compound & symmetry & functional & remark & result \\
\hline
AlxGa1−xAs (x = 0.1875)/In0.375Al0.0625Ga0.5625As0.625P0.375 interface (substrate: GaAs0.375P0.625(001)) & - & ML-HSE06 + SOC & this method failed a lab check & conduction band step from the first layer to the second layer -0.21 eV \\
TmAlO3 & Pnma & ML-r²SCAN+U & - & electron band mass 1.27 m0 \\
Sr6Se5S & C2/m & ML-hybrid DFT (HSE06) & - & optical permittivity ε_opt 4.59 \\
1L α-In2Se3 (octahedral In down) in contact with TiS2 & - & ML-r²SCAN+rVV10 with HSE06 band edges & this method failed a lab check & Φ_Bn 0.47 eV \\
amorphous Sc0.8Ta0.2O1.7 on 3C-SiC & - & ML-r²SCAN with hybrid band edges & a learned potential made the glass; this method failed a lab check & electron tunneling barrier 2.26 eV \\
TlAl2As3 (130) surface & No. 36 & ML-r²SCAN+rVV10 & - & ionization energy 5.33 eV \\
crystalline Mo3ZrN4 on an a-Al2O3 substrate & - & ML-DFT (r2SCAN) & a learned potential made the glass & unrelaxed work of separation 1.65 J m-2 \\
a-Al0.5Si0.47Ba0.03O1.72 & - & ML-r²SCAN with HSE06's shift & a learned potential made the glass; this method failed a lab check & estimated optical band gap (Tauc) 6.32 eV \\
ScGa on GaP(110) & - & ML-DFT (r2SCAN) & - & energy per unit interface area -0.36 J m-2 \\
Li3(SO3)(OH) & No. 11 & ML-r²SCAN+rVV10 & - & m_h 5.1 m0 \\
monoclinic ZrO2(111) on cubic CdSe(110) & - & ML-r²SCAN+rVV10 with HSE06 band edges & - & valence band step from the substrate to the film -2.05 eV \\
La2PtZn7 & No. 115 & ML-DFT (r2SCAN) & - & compression modulus 82 GPa \\
ZrRu/Si(111), with Sn segregated at the interface & - & ML-DFT (r2SCAN) & - & energy per unit interface area 0.56 J m-2 \\
SiO2(001) (P43212) on rhombohedral NaYS2(0001) & - & ML-r²SCAN+rVV10 with HSE06 band edges & - & valence band step from the substrate to the film -2.97 eV \\
Na(110) on WO3(−101) (monoclinic tungsten trioxide structure) & - & ML-r²SCAN+rVV10 & this method failed a lab check & ideal work of separation (W_sep) 1.76 J m-2 \\
MoSi2(101) covered by Rh(001) & - & ML-r²SCAN+rVV10 & this method failed a lab check & ideal work of separation (W_sep) 5.10 J m-2 \\